Estimates for ideal, clean interfaces

ML-predicted r²SCAN+rVV10 predicts that tetragonal La$_{2}$O$_{2}$Te(101) with a β′-TaRu(110) overlayer (remark: this method failed a lab check: work of separation) has a W$_{sep}$ of 1.56 J m-2. ML-predicted r²SCAN+rVV10 gives orthorhombic Ag$_{2}$SO$_{4}$(001) with a body-centered tetragonal In(101) overlayer (remark: this method failed a lab check: work of separation) a W$_{sep}$ of 0.88 J m-2. ML-predicted r²SCAN+rVV10 gives rhombohedral LaCuO$_{3}$(10$\bar{1}$4) with a cubic ZrIr$_{3}$(110) overlayer a W$_{sep}$ of 3.87 J m-2. ML-predicted r²SCAN+rVV10 gives rhombohedral PdCoO$_{2}$(01$\bar{1}$2) with a tetragonal Mo$_{3}$B$_{2}$(110) overlayer a W$_{sep}$ of 3.8 J m-2. ML-predicted r²SCAN+rVV10 predicts that orthorhombic BaI$_{2}$(001) with a cubic ZrO$_{2}$(111) overlayer has a W$_{sep}$ of 0.38 J m-2. ML-predicted r²SCAN+rVV10 gives R-3m NaRhO2(0001) on Pbcm PbO(100) a W$_{sep}$ of 0.49 J m-2. ML-predicted r²SCAN+rVV10 predicts that the interface between Rh(111) and CaWO$_{4}$(001) (scheelite type) (remark: this method failed a lab check: a work of adhesion's change between two substrates) has a W$_{sep}$ of 0.81 J m-2. ML-predicted r²SCAN+rVV10 predicts that P4/nmm CuMnAs(001) on P21/c NdSe2(100) (remark: this method failed a lab check: work of separation) has a W$_{sep}$ of 1.5 J m-2. ML-predicted r²SCAN+rVV10 predicts that cubic CaF$_{2}$(111) with a hexagonal TaSi$_{2}$(10$\bar{1}$0) overlayer (remark: this method failed a lab check: work of separation) has a W$_{sep}$ of 0.95 J m-2. ML-predicted r²SCAN+rVV10 gives trigonal Nd$_{2}$O$_{2}$S(0001) with a cubic SrHg(110) overlayer (remark: this method failed a lab check: work of separation) a W$_{sep}$ of 0.79 J m-2. ML-predicted r²SCAN+rVV10 gives Im-3m Ra(110) on P-3m1 PtSe2(0001) a W$_{sep}$ of 1.11 J m-2. ML-predicted r²SCAN+rVV10 predicts that Pm-3m LaMg(110) on Fm-3m NbN(100) has a W$_{sep}$ of 2.11 J m-2. ML-predicted r²SCAN+rVV10 predicts that rhombohedral Ba$_{3}$Nb$_{2}$O$_{8}$(0001) with a rhombohedral ZrCl$_{2}$(0001) overlayer has a W$_{sep}$ of 0.19 J m-2. ML-predicted r²SCAN+rVV10 predicts that cubic LaRu$_{2}$(100) with a β-W(100) overlayer has a W$_{sep}$ of 4.6 J m-2. ML-predicted r²SCAN+rVV10 gives tetragonal FePd(101) with a rhombohedral Zr$_{3}$O(10$\bar{1}$1) overlayer a W$_{sep}$ of 3.33 J m-2. ML-predicted r²SCAN+rVV10 gives cubic Nb$_{3}$Ge(111) with a monoclinic NbSb$_{2}$(10$\bar{1}$) overlayer a W$_{sep}$ of 2.36 J m-2. ML-predicted r²SCAN+rVV10 predicts that I4/mmm In(001) on Fd-3m YRh2(110) has a W$_{sep}$ of 2.94 J m-2. ML-predicted r²SCAN+rVV10 predicts that the interface between Y(0001) and SiO$_{2}$(001) (α-cristobalite structure) (remark: this method failed a lab check: a work of adhesion's change between two substrates) has a W$_{sep}$ of 3.22 J m-2. ML-predicted r²SCAN+rVV10 gives cubic SrTl(110) with a hexagonal AuSn(10$\bar{1}$1) overlayer a W$_{sep}$ of 1.66 J m-2. ML-predicted r²SCAN+rVV10 gives cubic KNiF$_{3}$(100) with a monoclinic ZrTe$_{3}$(001) overlayer (remark: this method failed a lab check: work of separation) a W$_{sep}$ of 0.45 J m-2. ML-predicted r²SCAN+rVV10 gives orthorhombic SrZrO$_{3}$(001) with a MAX-phase Zr$_{2}$InN(10$\bar{1}$0) overlayer (remark: this method failed a lab check: work of separation) a W$_{sep}$ of 1.05 J m-2. ML-predicted r²SCAN+rVV10 gives P-3m1 SrMg2Bi2(0001) on Fm-3m NaBr(100) a W$_{sep}$ of 0.43 J m-2. ML-predicted r²SCAN+rVV10 gives cubic TbNiSb(100) with a fluorite-type NiSi$_{2}$(111) overlayer (remark: this method failed a lab check: work of separation) a W$_{sep}$ of 2.02 J m-2. ML-predicted r²SCAN+rVV10 gives tetragonal PbTiO$_{3}$(100) with a TiSi$_{2}$(010) (Fddd) overlayer (remark: this method failed a lab check: work of separation) a W$_{sep}$ of 1.42 J m-2.